Values estimated by a neural network for materials that may not exist (not simulated directly)

Hg0.6875Cd0.3125Te/Zn0.1875Cd0.6875Mg0.125Te heterojunction on a (001) CdTe substrate by ML-HSE06 with spin–orbit coupling (remark: this method failed a lab check) -> VBO (Hg0.6875Cd0.3125Te − Zn0.1875Cd0.6875Mg0.125Te) 0.38 eV
GaAs0.625P0.375/Al0.5625Ga0.4375As on GaAs(001) by ML-HSE06 with spin–orbit coupling (remark: this method failed a lab check) -> VBO (GaAs0.625P0.375 − Al0.5625Ga0.4375As) 0.22 eV
In0.3125Ga0.6875As0.75Sb0.25/Cd0.6875Mg0.3125S heterojunction on a (001) InP substrate by ML-HSE06 with spin–orbit coupling (remark: this method failed a lab check) -> VBO (In0.3125Ga0.6875As0.75Sb0.25 − Cd0.6875Mg0.3125S) 1.88 eV
Zn0.875Cd0.125S0.625Te0.375/In0.75Ga0.25P heterojunction on a (001) GaP substrate by ML-HSE06 with spin–orbit coupling (remark: this method failed a lab check) -> VBO (Zn0.875Cd0.125S0.625Te0.375 − In0.75Ga0.25P) 0.03 eV